{"formula": "Ibam Ba2ZnBi2(010) on Pm-3m BaSnO3(110)", "xc": "ML-r2SCAN+rVV10 with HSE06 band edges", "valence band offset ΔEv (positive if lower in BaSnO₃) [eV]": 3.39}
{"formula": "Rb₂TeCl₆ (110) [Fm3̄m] covered by MoTe₂ (0001) [P6₃/mmc]", "xc": "ML-r2SCAN+rVV10 with HSE06 band edges", "valence band offset ΔEv (positive if lower in Rb₂TeCl₆) [eV]": 1.88}